# ML estimates for known or invented materials (not calculations)

We ran an ML model of a dielectric-dependent hybrid with spin–orbit coupling on Ba0.5Ca0.5TiO3/YAl0.5Sc0.5O3 on KSbO3(001) (remark: this method failed a lab check) and found that its CBO (second layer relative to the first layer) is 2.99 eV. We ran an ML model of a dielectric-dependent hybrid with spin–orbit coupling on KNbO3/KTa0.75Nb0.25O3 on GdScO3(001) (remark: this method failed a lab check) and found that its CBO (second layer relative to the first layer) is 0.41 eV. When the interface of PbTi0.25Hf0.75O3 with BiScO3, (001) orientation, at the in-plane lattice constant of KTaO3 is calculated with an ML model of a dielectric-dependent hybrid with spin–orbit coupling (remark: this method failed a lab check), the CBO (second layer relative to the first layer) is 0.44 eV. We ran an ML model of a dielectric-dependent hybrid with spin–orbit coupling on the interface of Sr0.5Pb0.5Sn0.5Ti0.5O3 with KTaO3, (001) orientation, at the in-plane lattice constant of SrTiO3 (remark: this method failed a lab check) and found that its CBO (second layer relative to the first layer) is -0.94 eV. When the interface of β-Ga1.75In0.25O3 with β-Al0.25In0.25Ga1.5O3, (010) orientation, at the in-plane lattice constant of β-Al0.5In0.5GaO3 is calculated with an ML model of a dielectric-dependent hybrid with spin–orbit coupling (remark: this method failed a lab check), the CBO (second layer relative to the first layer) is 0.20 eV. When the interface of BaTi0.25Zr0.75O3 with Pb0.5Sr0.5SnO3, (001) orientation, at the in-plane lattice constant of SrTi0.75Ge0.25O3 is calculated with an ML model of a dielectric-dependent hybrid with spin–orbit coupling (remark: this method failed a lab check), the CBO (second layer relative to the first layer) is -0.23 eV. When β-Al0.5In0.5GaO3/β-In0.25Ga1.75O3 on β-Ga2O3(001) is calculated with an ML model of a dielectric-dependent hybrid with spin–orbit coupling (remark: this method failed a lab check), the CBO (second layer relative to the first layer) is -0.12 eV. We ran an ML model of a dielectric-dependent hybrid with spin–orbit coupling on KTaO3/Ba0.5Pb0.5Zr0.75Ti0.25O3 on YLuO3(001) (remark: this method failed a lab check) and found that its CBO (second layer relative to the first layer) is 0.52 eV. When the interface of BaTiO3 with NaSbO3, (001) orientation, at the in-plane lattice constant of KTa0.25Nb0.75O3 is calculated with an ML model of a dielectric-dependent hybrid with spin–orbit coupling (remark: this method failed a lab check), the CBO (second layer relative to the first layer) is -1.18 eV. When the interface of BiSc0.75Al0.25O3 with Pb0.5Sr0.5HfO3, (001) orientation, at the in-plane lattice constant of BiScO3 is calculated with an ML model of a dielectric-dependent hybrid with spin–orbit coupling (remark: this method failed a lab check), the CBO (second layer relative to the first layer) is 0.80 eV. We ran an ML model of a dielectric-dependent hybrid with spin–orbit coupling on the interface of SrHfO3 with Ag0.5K0.5NbO3, (001) orientation, at the in-plane lattice constant of KTa0.5Sb0.5O3 (remark: this method failed a lab check) and found that its CBO (second layer relative to the first layer) is -2.91 eV. We ran an ML model of a dielectric-dependent hybrid with spin–orbit coupling on the interface of Ba0.5Ca0.5Hf0.25Ti0.75O3 with SrHf0.75Zr0.25O3, (001) orientation, at the in-plane lattice constant of KTa0.25Nb0.75O3 (remark: this method failed a lab check) and found that its CBO (second layer relative to the first layer) is 2.15 eV. We ran an ML model of a dielectric-dependent hybrid with spin–orbit coupling on the interface of PbGeO3 with LaLu0.25Al0.75O3, (001) orientation, at the in-plane lattice constant of CaTiO3 (remark: this method failed a lab check) and found that its CBO (second layer relative to the first layer) is 3.95 eV. We ran an ML model of a dielectric-dependent hybrid with spin–orbit coupling on the interface of AgNbO3 with KTaO3, (001) orientation, at the in-plane lattice constant of Ca0.5Pb0.5TiO3 (remark: this method failed a lab check) and found that its CBO (second layer relative to the first layer) is 0.65 eV. When SrTiO3/NaNbO3 on NaTa0.5Sb0.5O3(001) is calculated with an ML model of a dielectric-dependent hybrid with spin–orbit coupling (remark: this method failed a lab check), the CBO (second layer relative to the first layer) is -0.38 eV. We ran an ML model of a dielectric-dependent hybrid with spin–orbit coupling on the interface of β-In0.5Al1.5O3 with β-Al0.25In0.25Ga1.5O3, (−201) orientation, at the in-plane lattice constant of β-Ga2O3 (remark: this method failed a lab check) and found that its CBO (second layer relative to the first layer) is -0.89 eV.